Estimated by a model fitted to DFT

La2O3, Pd interstitial in charge state 0, hexagonal
functional: ML-r2SCAN
migration barrier: 0.74 eV

rutile SnO2, Ag_Sn-V_Sn pair [-6]
functional: surrogate r2SCAN
long-range migration barrier: 1.9 eV

HfZrO4, Au(i)^+1, ordered ferroelectric
functional: estimated r2SCAN
migration barrier: 1.25 eV

orthorhombic YF3, S(F) diffusing via V(F) with charge 0
functional: estimated r2SCAN
migration barrier: 1.16 eV

Ge (Fd-3m), P migration by the interstitial mechanism, diamond-cubic, charge +1
functional: ML-predicted r2SCAN
migration energy: 0.47 eV

TiO2, F_i(-1), rutile
functional: surrogate r2SCAN
migration energy: 0.57 eV

GaSb, Pt atom at an interstitial site carrying total charge +2, zinc-blende
functional: ML-HSE06
energy barrier for diffusion (excluding formation): 0.76 eV

SiGe, ordered as zinc blende (the real alloy is random), Lu in interstitial configuration [+3]
functional: ML-HSE06
hopping barrier for long-range diffusion: 1.68 eV

In2O3, Ni atom at an interstitial site [+4], bixbyite
functional: ML-r2SCAN
diffusion barrier: 1.54 eV

litharge-type SnO, La in interstitial configuration with charge +3
functional: surrogate r2SCAN
migration barrier: 1.14 eV

Al2O3, interstitial Co carrying total charge +1, θ-phase
functional: ML-predicted r2SCAN
diffusion barrier: 0.3 eV

Cu2O (Pn-3m), mobile interstitial Be carrying total charge +2, cuprite
functional: ML-r2SCAN
migration barrier: 0.53 eV

4H-SiC, Sc in interstitial configuration carrying total charge +1
functional: ML-r2SCAN
rate-limiting migration barrier: 2.72 eV

ZrO2 (P21/c), interstitial Si atoms in the +2 charge state, monoclinic
functional: ML-predicted r2SCAN
long-range migration barrier: 2.45 eV

LaAlO3 (R-3c), Zr migration by the interstitial mechanism, rhombohedral, charge +4
functional: ML-estimated HSE06
long-range migration barrier: 2.28 eV

CdTe, interstitially diffusing Pt with charge +2, zinc-blende
functional: ML-HSE06
diffusion barrier: 0.83 eV

GeO2 (P42/mnm), Br migration by the interstitial mechanism, rutile, charge -1
functional: estimated r2SCAN
migration energy: 0.46 eV

ZrN, Zr-site Sb with an adjacent Zr vacancy, rock-salt
functional: surrogate r2SCAN
migration barrier: 3.23 eV

fcc Al, O atom at an interstitial site
functional: surrogate r2SCAN
migration barrier: 0.94 eV

Si, Ta_Si–V_Si pair in the +1 charge state, diamond-cubic
functional: surrogate r2SCAN
migration barrier: 2.14 eV

β-Ga2O3, N in interstitial configuration in charge state 0
functional: estimated HSE06
diffusion barrier: 1.25 eV

GaN (P63mc), Lu_i in the +3 charge state, wurtzite
functional: ML-estimated r2SCAN
long-range migration barrier: 1.48 eV

SiO2, 0 state of interstitial Fe, α-quartz
functional: ML-predicted r2SCAN
migration barrier: 0.27 eV

rock-salt MgO, N(i), q = +3
functional: estimated r2SCAN
diffusion barrier: 1.36 eV